Output of a DFT surrogate for real and hypothetical materials:

ML-r2SCAN+U run on GdNO4 [Pcca, #54] finished: bulk modulus = 73 GPa
ML-r2SCAN run on amorphous Zn58Sn31Al11 oxide (remark: a learned potential made the glass) finished: static dielectric constant = 13.6
ML-r2SCAN+rVV10 run on Fm-3m MgO(100) on C2/c Nb2O5(001) (remark: this method failed a lab check) finished: work of separation = 0.94 J/m²
ML-r2SCAN+rVV10 run on CdBr2(0001) [P63mc] [4H polytype] on a MnS(100) [Fm-3m] substrate (remark: this method failed a lab check) finished: work of separation = 0.28 J/m²
ML-r2SCAN with HSE06 band edges run on NbO on β-Ga2O3(001) (remark: this method failed a lab check) finished: electron barrier = 0.16 eV
ML-r2SCAN with HSE06 band edges run on AlGaO3 [C2/m, #12], Mg_Ga (remark: further charges may be stable) finished: transition level above valence band (0/-1) = 1.51 eV
ML-r2SCAN run on Bi4F6O9Si2Zr [Cmcm, #63] finished: electronic permittivity = 3.88
ML-r2SCAN+rVV10 run on CsNa2S2SeY [Ima2, #46], V_Na⁰, Na-rich finished: formation energy = 2.90 eV
ML-HSE06 + SOC run on interface of In0.1875Ga0.8125As0.625Sb0.375 with In0.3125Al0.6875As, coherently strained to (001)-oriented InP (remark: this method failed a lab check) finished: hole barrier from the first layer into the second = 0.67 eV
ML-r2SCAN run on NbO12P2SY [Cc, #9] finished: electron effective mass = 4.4 m_e
ML-HSE06 run on AuSbSr2 [Fm-3m, #225] finished: electronic permittivity = 19.0
ML-r2SCAN+rVV10 run on amorphous Hf35Zr32Sr30Si3 oxynitride with 21% N (remark: a learned potential made the glass) finished: density = 6.40 g/cm³
ML-HSE06 run on In2O12RuSc2Sn2V [P-1, #2] finished: estimated band gap = 1.81 eV
ML-r2SCAN run on Ga3O6Tl [Pna21, #33], O_Tl + Tl_O antisite pair, charge: 0 finished: energy to exchange two nearby atoms = 6.06 eV
ML-r2SCAN+rVV10 with HSE06 band edges run on film of Cd(0001) on MgAl2O4(001) (spinel type) finished: electron barrier = 3.00 eV
ML-r2SCAN+rVV10 with HSE06 band edges run on Fm-3m KF(100) on F-43m AlAs(110) finished: valence offset (film less substrate) = -4.02 eV
ML-r2SCAN run on CuAu31S16 [R-3m] finished: electron effective mass = 0.48 m_e
ML-r2SCAN run on SrPtSb [P-4] finished: bulk modulus = 73 GPa
ML-HSE06 run on C14H14CdN4O4 [Iba2, #45] finished: estimated band gap = 4.07 eV
ML-r2SCAN+rVV10 with HSE06 band edges run on RbBr(100) [Fm-3m] grown on Na2S(111) [Fm-3m], coincidence cell 2 finished: valence offset (film less substrate) = -1.67 eV
ML-PBEsol run on AlIrLu [P21/c, #14], (011) surface plane finished: surface energy = 1.61 J/m2
ML-r2SCAN run on Li3AuAl4Te8 [P-4], neutral Al vacancy, Al-rich finished: formation energy = 3.09 eV
ML-r2SCAN run on ordered CdS0.25Se0.75 [P-43m, #215], (110) surface plane finished: surface energy = 0.40 J/m2
an ML model of a learned potential run on amorphous S-Ge-Se-Te-Sb (37 at.% Ge, 8 at.% Se, 7 at.% Te and 4 at.% Sb, balance S) finished: density = 3.68 g/cm³